Within ML-r2SCAN+rVV10, Au(001) bonded to molybdenum disilicide-type WSi2(110) (remark: this method failed a lab check) is found to have a work of interfacial separation per unit area of 2.69 J/m2.
Within ML-hybrid DFT (HSE06), K3NpSe4 [P2/c, #13] is found to have a predicted bandgap of 1.06 eV.
YPtGaAl [F-43m, #216] was studied in ML-DFT (r2SCAN), where its enthalpy of formation equals -0.85 eV/atom.
Within an ML model of the study of a defect (r2SCAN+rVV10, against HSE06's band edges), Ga on Se's site in ZnSe [P-6m2] (remark: further charges may be stable) is found to have an E_form (mid-gap Fermi level, growth conditions favoring the defect) of 2.68 eV.
Within ML-RPBE, a (0001)-oriented surface of V28Au12Si2C21 [P-3, #147] is found to have a C adsorption energy (RPBE) of 3.83 eV.
The neutral V_O defect in LaBa2SbO6 [R-3, #148] (O-rich limit) was studied in ML-hybrid DFT (HSE06), where its energy of formation equals 4.57 eV.
Mg(0001) bonded to BaO-terminated cubic perovskite-type BaTiO3(001) was studied in ML-r2SCAN+rVV10 (remark: this method failed a lab check), where its work of interfacial separation per unit area equals 0.52 J/m2.
A (110)-oriented surface of Co3(AsO3)2 [I-4, #82] was studied in ML-r2SCAN+U+rVV10, where its IP equals 5.93 eV.